Estimates, from a fitted model

For each compound: ML-estimated forbidden gap [electronvolts]; ML-estimated Debye temperature [K]; ML-estimated highest optical mode frequency [cm-1]
IrSe3 0.64, 277, 260
K2Cd3S8Ge2 2.91, 214, 420
HgCa₂Se₅ 1.61, 203, 250
Ba₀.₁Sr₁.₉Si 1.08, 238, 230
Rb0.5Cs0.5PbI3 1.97, 102, 120
NaCrPd₀.₂₅Sn₀.₇₅O₄ (Pnma) 1.89, 507, 750
ZnV₂LiRbO₇ 3.02, 326, 970
TaCdSe₃ 0.64, 177, 260